Values estimated by a neural network for materials that may not exist

## Zn₄Ga₆CoS (space group I4/mmm)
ML-r2SCAN meta-GGA results
compression modulus: 78 GPa

## MgSi₂C₂ (space group P-6m2)
ML-r2SCAN meta-GGA results
compression modulus: 158 GPa